Properties predicted by machine learning for real and hypothetical materials

the junction between Ca0.5Ba0.5TiO3 and KNbO3, coherently strained to (001)-oriented LaGa0.25In0.75O3 was studied in an ML model of a dielectric-dependent hybrid + SOC (remark: this method failed a lab check), where its VBO (Ba0.5Ca0.5TiO3 relative to KNbO3) equals 0.0 eV.